Learned estimates of DFT results:

According to ML-r2SCAN+rVV10 with HSE06 band edges, monolayer arsenene on Cu(111) (remark: this method failed a lab check) has a Schottky barrier Φn of 0.7 eV.